A fitted model's guesses for possibly hypothetical materials (not simulated directly)

1. SnZnNa2S4(110) [I-4, #82]: ML-r2SCAN meta-GGA surface energy 0.46 J/m2